# Machine-learning estimates for known or invented materials (not simulated directly)

ML-DFT-r2SCAN predicts that ZnNiSi₂ (space group Pmc2₁) has a heat of formation of -0.2 eV/atom.

ML-DFT-r2SCAN gives In₅LaCa₂ (space group I4/mmm) an intraband plasma frequency of 4.9 eV.

ML-r2SCAN+U gives FeH₂C₈O₈F₁₂ (space group P1̄) (at 300 kelvin) a k_L (no isotope scattering) of 1.2 W/(m·K).

ML-r2SCAN+rVV10 with HSE06 band edges predicts that Mg_In in ordered AgIn₀.₅Al₀.₅Te₂ (space group I4̄) (remark: further charges may be stable) has an acceptor ionization energy (0/1−) of 0.0 eV.

ML-r2SCAN+rVV10 predicts that amorphous Ta₂O₅-Ga₂O₃ (molar ratio 64:36) (remark: a learned potential made the glass) has a formation energy of -2.7 eV/atom.

ML-DFT-r2SCAN predicts that the GaBeCd₂Si₂Sb₅S (112) surface (space group P1) has a γ_surf of 0.5 J/m^2.

ML-DFT-r2SCAN gives V_Mg⁰ in MgAg₂SiSe₄ (space group Pmn2₁) (Mg-rich regime) a defect formation enthalpy ΔH_f of 3.8 eV.

ML-DFT-r2SCAN gives Hf₃CaN₄ (space group R3̄m) a compression modulus of 222 GPa.

ML-DFT-r2SCAN gives the La₃Ba₃Si₄Ge₄Se₂ (101̄0) surface (space group P6₃mc) a γ_surf of 0.7 J/m^2.

ML-r2SCAN+rVV10 gives C₉H₂₄Cl₂N₂O (space group P1̄) an effective mass of electrons of 1.4 m₀.

ML-DFT-r2SCAN predicts that the Be₃Mg₃Sr₂Sb₄O₁₈ (001) surface (space group P1̄) has an ionization potential (IP) of 5.8 eV.

ML-r2SCAN+rVV10 with HSE06 band edges gives P_S in HfS₂ (space group R3̄m) (remark: further charges may be stable) an acceptor ionization energy (0/1−) of 0.6 eV.

an ML model of a learned potential gives amorphous Si75Al13Y12 oxide a density of 2.6 g/cm^3.

ML-r2SCAN+rVV10 with HSE06 band edges gives trigonal Se (101̄0) contacted by TaN (101̄0) (P6̄m2) (remark: this method failed a lab check) an n-type Schottky barrier of 1.1 eV.

ML-r2SCAN+D3 predicts that amorphous S₄₀As₃₃Sb₂₁Se₆ (remark: a learned potential made the glass) has a predicted band gap excluding tail states of 1.7 eV.

ML-r2SCAN+rVV10 gives cubic Mo₃Si (111)/tetragonal Hf₂Si (211), coincidence cell 4 (remark: this method failed a lab check) an ideal work of separation of 4.7 J/m^2.